Within ML-r²SCAN+rVV10, InSiTe3 (P63/mcm) is found to have an isotropic average of the lattice thermal conductivity tensor at 300 K without isotopic disorder (phonon Boltzmann equation, r2SCAN meta-GGA) of 2.09 W/m·K.

Y2Pt2S7 (Fd-3m) (at 300 K) was studied in ML-r2SCAN, where its isotopically pure κ_ph equals 9.6 W/m·K.

Cs3NdPa2S8 (R-3m) (at 300 K) was studied in ML-r²SCAN+rVV10, where its isotopically pure κ_ph equals 1.35 W/m·K.

Y2CBr2 (R-3m) (at 300 K) was studied in ML-r²SCAN+rVV10, where its isotopically pure κ_ph equals 7.4 W/m·K.

SrLaAgTe2S (Cmcm) (at 300 K) was studied in ML-r²SCAN+rVV10, where its isotopically pure κ_ph equals 1.47 W/m·K.

La3CdGdS7 (P6_3) (at 300 K) was studied in ML-r2SCAN, where its isotopically pure κ_ph equals 1.35 W/m·K.

Ag2ZrSeO6 (R-3) (at 300 K) was studied in ML-r2SCAN, where its isotopically pure κ_ph equals 3.9 W/m·K.

TaFeSbO6 (P312) (at 300 K) was studied in ML-r²SCAN+U, where its isotopically pure κ_ph equals 8.3 W/m·K.

MgPtO3 (Cmcm) (at 300 K) was studied in ML-r2SCAN, where its isotopically pure κ_ph equals 13.6 W/m·K.

CdBeSe2 (I-42d) (at 300 K) was studied in ML-r2SCAN, where its isotopically pure κ_ph equals 7.5 W/m·K.

sodium carbodiimide (C2/m) was studied in ML-r2SCAN, where its isotropic average of the lattice thermal conductivity tensor at 300 K without isotopic disorder (phonon Boltzmann equation, r2SCAN meta-GGA) equals 5.2 W/m·K.

Within ML-r2SCAN, NbCo2Cu4O4F17 (C2) (temperature: 300) is found to have an isotropic average of the lattice thermal conductivity tensor at 300 K without isotopic disorder (phonon Boltzmann equation, r2SCAN meta-GGA) of 1.90 W/m·K.

lanthanum(III) fluoride (Pnma) (at 300 K) was studied in ML-r2SCAN, where its isotopically pure κ_ph equals 2.86 W/m·K.

ordered Mg0.25Cd0.25Zn0.5O (Pmn2_1) (temperature: 300) was studied in ML-r2SCAN, where its isotropic average of the lattice thermal conductivity tensor at 300 K without isotopic disorder (phonon Boltzmann equation, r2SCAN meta-GGA) equals 13.4 W/m·K.

Within ML-r²SCAN+rVV10, BaNd2Se4 (P2/m) (at 300 K) is found to have an isotopically pure κ_ph of 2.93 W/m·K.

Na4Cu2O3 (Cmcm) (at 300 K) was studied in ML-r²SCAN+U, where its isotopically pure κ_ph equals 2.74 W/m·K.

AgCoS2 (R3m) was studied in ML-r²SCAN+rVV10, where its isotropic average of the lattice thermal conductivity tensor at 300 K without isotopic disorder (phonon Boltzmann equation, r2SCAN meta-GGA) equals 6.7 W/m·K.

Within ML-r2SCAN, ordered Mg0.5Zn0.5S (R3m) (temperature: 300) is found to have an isotropic average of the lattice thermal conductivity tensor at 300 K without isotopic disorder (phonon Boltzmann equation, r2SCAN meta-GGA) of 18.4 W/m·K.

Within ML-r²SCAN+rVV10, Bi2TeS2 (I41md) is found to have an isotropic average of the lattice thermal conductivity tensor at 300 K without isotopic disorder (phonon Boltzmann equation, r2SCAN meta-GGA) of 1.42 W/m·K.

Within ML-r2SCAN, LuWN3 (Pbcn) (at 300 K) is found to have an isotopically pure κ_ph of 6.6 W/m·K.

Y4N2Se2O (C2/m) (at 300 K) was studied in ML-r2SCAN, where its isotopically pure κ_ph equals 6.8 W/m·K.

Within ML-r²SCAN+rVV10, ScTaF8 (P-1) is found to have an isotropic average of the lattice thermal conductivity tensor at 300 K without isotopic disorder (phonon Boltzmann equation, r2SCAN meta-GGA) of 1.50 W/m·K.

PdAu2CSe4 (Ibam) (temperature: 300) was studied in ML-r²SCAN+rVV10, where its isotropic average of the lattice thermal conductivity tensor at 300 K without isotopic disorder (phonon Boltzmann equation, r2SCAN meta-GGA) equals 1.75 W/m·K.

Cs2CdSiSeS3 (P-1) was studied in ML-r²SCAN+rVV10, where its isotropic average of the lattice thermal conductivity tensor at 300 K without isotopic disorder (phonon Boltzmann equation, r2SCAN meta-GGA) equals 0.48 W/m·K.

Within ML-r2SCAN, K3PaTa2O9 (P-3m1) (at 300 K) is found to have an isotopically pure κ_ph of 4.5 W/m·K.

BaMn(SeO4)2 (P-3) (at 300 K) was studied in ML-r²SCAN+U, where its isotopically pure κ_ph equals 1.28 W/m·K.

MgBe2N2 (Pc) was studied in ML-r2SCAN, where its isotropic average of the lattice thermal conductivity tensor at 300 K without isotopic disorder (phonon Boltzmann equation, r2SCAN meta-GGA) equals 22.0 W/m·K.

Within ML-r2SCAN, Cd2Mo3S8 (Cmc2_1) (temperature: 300) is found to have an isotropic average of the lattice thermal conductivity tensor at 300 K without isotopic disorder (phonon Boltzmann equation, r2SCAN meta-GGA) of 6.3 W/m·K.

Within ML-r2SCAN, Sr2CaGe2OS6 (P-421m) (at 300 K) is found to have an isotopically pure κ_ph of 1.23 W/m·K.

Fr3CuGe4 (Pmmn) (at 300 K) was studied in ML-r2SCAN, where its isotopically pure κ_ph equals 0.42 W/m·K.

HfOBr (Pmmn) (at 300 K) was studied in ML-r²SCAN+U+rVV10, where its isotopically pure κ_ph equals 8.9 W/m·K.

Within ML-r2SCAN, SmScAlAgO5 (P6_3/m) is found to have an isotropic average of the lattice thermal conductivity tensor at 300 K without isotopic disorder (phonon Boltzmann equation, r2SCAN meta-GGA) of 4.2 W/m·K.